Machine-learning estimates, not calculations

1. TiAl(101) on a C-terminated ζ-Fe2N-structured W2C(110) substrate: ML-estimated r²SCAN+rVV10 (remark: this method has passed no lab check, and failed one on pairs that react) work of interfacial separation per unit area 3.69 J m⁻²
2. Zn(0001) on a W5Si3-structured W5Si3(101) substrate: ML-estimated r²SCAN+rVV10 (remark: this method has passed no lab check, and failed one on pairs that react) work of interfacial separation per unit area 2.65 J m⁻²
3. Mo(110) on a rhombohedral oxyfluoride-structured YOF(0001) substrate: ML-estimated r²SCAN+rVV10 (remark: this method failed a lab check: a work of adhesion's change between two substrates) work of interfacial separation per unit area 0.6 J m⁻²
4. Y2BiO2(101) covered by AlB2(10-12): ML-estimated r²SCAN+rVV10 interface separation energy 1.45 J m⁻²
5. YbSi2(10-11) covered by Zr5Al3C(10-10): ML-estimated r²SCAN+rVV10 interface separation energy 2.08 J m⁻²
6. ErSb(100) covered by TiSb2(101): ML-estimated r²SCAN+rVV10 interface separation energy 1.04 J m⁻²
7. TlInS2(0001) covered by SrZnO2(100): ML-estimated r²SCAN+rVV10 interface separation energy 0.32 J m⁻²
8. CoAl(110) on a rutile-structured IrO2(100) substrate: ML-estimated r²SCAN+rVV10 (remark: this method has passed no lab check, and failed one on pairs that react) work of interfacial separation per unit area 3.65 J m⁻²
9. GaAs(110) covered by SrY2O4(001): ML-estimated r²SCAN+rVV10 interface separation energy 0.82 J m⁻²
10. Fm-3m Ag(110) on P63/mmc MnTe(10-10): ML-estimated r²SCAN+rVV10 (remark: this method failed a lab check: work of separation) interface separation energy 0.92 J m⁻²
11. P4/nmm LaOF(001) on Pa-3 RuS2(100): ML-estimated r²SCAN+rVV10 interface separation energy 1.28 J m⁻²
12. NbIr3(110) covered by TiIr3(100): ML-estimated r²SCAN+rVV10 interface separation energy 5.54 J m⁻²
13. Ta(110) covered by LuPd(110): ML-estimated r²SCAN+rVV10 interface separation energy 3.74 J m⁻²
14. BaWO4(001) covered by Ir2Si(001): ML-estimated r²SCAN+rVV10 (remark: this method failed a lab check: work of separation) interface separation energy 0.79 J m⁻²
15. Rb2CaH4(001) covered by Ta2Se(001): ML-estimated r²SCAN+rVV10 (remark: this method failed a lab check: work of separation) interface separation energy 0.24 J m⁻²
16. P63/m Nb3S4(10-10) on Pnnm Ti2Se(110): ML-estimated r²SCAN+rVV10 interface separation energy 2.77 J m⁻²